Surrogate-model predictions

1. polar orthorhombic HfO2, complex of iodine substituting for oxygen and selenium in place of one oxygen atom: estimated HSE06 (remark: shallow levels aren't counted) +1/-1 level, VBM-referenced 5.02 eV